Calculated results with some random noise added

At the approximate HSE06 level, an extra N atom between lattice sites next to interstitial N in monoclinic HfO2 in P21/c (remark: N_i can rearrange into a lower defect) shows a binding energy of the pair in charge state +2 of 2 eV.